Estimates for ideal, clean interfaces

tetragonal BaWO₄(001) on top of tetragonal Ca₂ZnN₂(001); ML-r²SCAN+rVV10; ideal work of separation 0.63 J/m^2
tetragonal Nb₃Si₂(110) on top of rhombohedral AlF₃(10-14); ML-r²SCAN+rVV10 (remark: this method failed a lab check: work of separation); ideal work of separation 1.52 J/m^2
cubic Ca(111) on top of hexagonal GaS(0001); ML-r²SCAN+rVV10 (remark: this method failed a lab check: work of separation); ideal work of separation 0.89 J/m^2
cubic ScS(100) on top of corundum-type Mg₄Nb₂O₉(0001); ML-r²SCAN+rVV10 (remark: this method failed a lab check: work of separation); ideal work of separation 0.68 J/m^2
cubic spinel ZnAl₂S₄(110) on top of cubic Rb₂SnCl₆(110); ML-r²SCAN+rVV10; ideal work of separation 0.29 J/m^2
interface between Bi(0001) and anti-CdI2-structured Nb₂C(01−12); ML-r²SCAN+rVV10 (remark: this method has passed no lab check, and failed one on pairs that react); ideal work of separation 1.89 J/m^2
cubic TmMg(100) on top of B2 NdCd(110); ML-r²SCAN+rVV10; ideal work of separation 2.03 J/m^2
trigonal SiTe₂(0001) on top of cubic MgAu(100); ML-r²SCAN+rVV10; ideal work of separation 1.6 J/m^2
cubic PbTe(100) on top of pyroxene-type BiGaO₃(100); ML-r²SCAN+rVV10; ideal work of separation 0.51 J/m^2
orthorhombic Te₂SO₇(010) on top of SiC(110) [F-43m]; ML-r²SCAN+rVV10; ideal work of separation 1.11 J/m^2
hexagonal MoP(0001) on top of cubic RbCl(100); ML-r²SCAN+rVV10 (remark: this method failed a lab check: work of separation); ideal work of separation 0.51 J/m^2
orthorhombic Pd₃S(001) on top of cubic Sc₃InN(110); ML-r²SCAN+rVV10; ideal work of separation 3.92 J/m^2
trigonal La₂O₂S(01-11) on top of tetragonal Zr₃GeO₈(101); ML-r²SCAN+rVV10; ideal work of separation 1.07 J/m^2
rhombohedral Ca₂PI(10-14) on top of spinel ZnRh₂O₄(100); ML-r²SCAN+rVV10; ideal work of separation 2.23 J/m^2
orthorhombic Ba₂In₂O₅(100) on top of sulvanite-type Cu₃TaTe₄(100); ML-r²SCAN+rVV10; ideal work of separation 1.1 J/m^2
P63/mmc RhTe(10-10) on Ccce AuSn4(110); ML-r²SCAN+rVV10; ideal work of separation 1.01 J/m^2
β-Ta₂N(10-10) on top of MgCu2-type ZrW₂(110); ML-r²SCAN+rVV10; ideal work of separation 4.79 J/m^2
cubic LaTe(100) on top of fcc Cu(111); ML-r²SCAN+rVV10; ideal work of separation 1.62 J/m^2
trigonal Ta₂C(01-11) on top of hexagonal GaN(0001)B; ML-r²SCAN+rVV10 (remark: this method failed a lab check: work of separation); ideal work of separation 2.86 J/m^2
MgCu2-type YPt₂(110) on top of TaN(10-11) [P-62m]; ML-r²SCAN+rVV10; ideal work of separation 3 J/m^2
low-pressure Mg₃BN₃(10-10) on top of tetragonal CuAlSe₂(101); ML-r²SCAN+rVV10; ideal work of separation 1.13 J/m^2
trigonal Pr₂O₂S(01-11) on top of tetragonal LaCuOS(102); ML-r²SCAN+rVV10; ideal work of separation 1.01 J/m^2
rhombohedral BaSnF₆(11-20) on top of tetragonal SrTiN₂(001); ML-r²SCAN+rVV10; ideal work of separation 0.64 J/m^2
monoclinic ZrTe₃(001) on top of mullite-type Bi₂Al₄O₉(010); ML-r²SCAN+rVV10 (remark: this method failed a lab check: work of separation); ideal work of separation 0.2 J/m^2
trigonal Ti₂O(10-10) on top of tetragonal K₂MgH₄(001); ML-r²SCAN+rVV10 (remark: this method failed a lab check: work of separation); ideal work of separation 0.75 J/m^2
hexagonal Sr(10-11) on top of tetragonal Ba₃In₂O₆(001); ML-r²SCAN+rVV10 (remark: this method failed a lab check: work of separation); ideal work of separation 1.29 J/m^2
Ti(0001) on B-ended MgB2(0001) (aluminium diboride structure); ML-r²SCAN+rVV10 (remark: this method has passed no lab check, and failed one on pairs that react); ideal work of separation 8.05 J/m^2
cubic AcH₂(110) on top of rhombohedral KNdS₂(10-14); ML-r²SCAN+rVV10 (remark: this method failed a lab check: work of separation); ideal work of separation 0.92 J/m^2
I41md NbP(103) on P6/mmm YSi2(10-11); ML-r²SCAN+rVV10; ideal work of separation 1.86 J/m^2
tetragonal Co₂B(110) on top of tetragonal BaNb₇O₉(001); ML-r²SCAN+rVV10; ideal work of separation 1.91 J/m^2
F-43m InSb(110) on R-3m RbLaS2(10-14); ML-r²SCAN+rVV10; ideal work of separation 0.39 J/m^2
Pnma HfSi(210) on P6/mmm YGa2(10-11); ML-r²SCAN+rVV10; ideal work of separation 2.13 J/m^2